Neural-network predictions for possibly hypothetical materials

ML-r2SCAN+rVV10 with HSE06 band edges predicts that Ga(010)/spinel-type ZnGa2O4(001) has an electron barrier of 0.70 eV.

ML-r2SCAN+rVV10 with HSE06 band edges predicts that Sb(0001)/rock salt-type MgO(110) has an electron barrier of 3.89 eV.

ML-r2SCAN+rVV10 with HSE06 band edges gives Ta(110) on SrMoO4(001) (scheelite structure) an electron barrier of 0.71 eV.

ML-r2SCAN+rVV10 with HSE06 band edges gives W(110) on SnO2(110) (rutile structure) an electron barrier of -0.35 eV.

ML-r2SCAN+rVV10 with HSE06 band edges gives Pt3Sn(111)/Al-terminated γ-LiAlO2-type LiAlO2(101) an electron barrier of 3.66 eV.

ML-r2SCAN+rVV10 with HSE06 band edges predicts that Tl(0001) on Al2O3(01−12) (corundum structure) has an electron barrier of 3.73 eV.

ML-r2SCAN+rVV10 with HSE06 band edges gives Fe(110)/HfO2(210) (polar orthorhombic hafnia type) an electron barrier of 2.33 eV.

ML-r2SCAN+rVV10 with HSE06 band edges predicts that Ir(111)/wolframite-type InTaO4(010) has an electron barrier of 2.03 eV.

ML-r2SCAN+rVV10 with HSE06 band edges gives Zn(0001)/fluorite-type SrF2(111) an electron barrier of 3.39 eV.

ML-r2SCAN+rVV10 with HSE06 band edges predicts that La(111)/β-NaFeO2-type MgSiN2(100) has an electron barrier of 2.65 eV.

ML-r2SCAN+rVV10 with HSE06 band edges predicts that Rh(001)/Hf-terminated orthorhombic perovskite-type SrHfO3(101) has an electron barrier of 3.04 eV.

ML-r2SCAN+rVV10 with HSE06 band edges gives V(110) on AlN(11−20) (wurtzite structure) an electron barrier of 2.45 eV.